Rough figures, taken from calculations and perturbed at random.

Going by approximate dielectric-dependent hybrid + SOC, the hole barrier from the first layer into the second for the YScO<sub>3</sub>/SrSnO<sub>3</sub> interface on KNbO<sub>3</sub>(001) should be about 0.96 eV.
Based on approximate HSE06 + SOC, the hole barrier from the first layer into the second for the InAlAs (50% In)/InGaAs (75% In) interface on InP(001) is estimated at -0.4 eV.
Q: What is the approximate HSE06 + SOC hole barrier from the first layer into the second for the InAsP (87.5% P)/InGaAs (62.5% In) interface on In<sub>0.625</sub>Ga<sub>0.375</sub>As(110)? A: -0.3 eV.
Approximate HSE06 + SOC puts the hole barrier from the first layer into the second for Si0.625Ge0.375/Ge on Ge(110) at about -0.40 eV.
This section concerns β-Al0.5Ga1.5O3/β-Al1.25In0.5Ga0.25O3 on β-Al0.5Ga1.5O3(010) (remark: this method failed a lab check: barrier for holes), whose hole barrier from the first layer into the second in approximate dielectric-dependent hybrid + SOC is 0.0 eV.
For the PbTiO<sub>3</sub>/Ba<sub>0.5</sub>Sr<sub>0.5</sub>TiO<sub>3</sub> interface on PbTiO<sub>3</sub>(001), approximate dielectric-dependent hybrid + SOC gives the hole barrier from the first layer into the second as 0.75 eV.
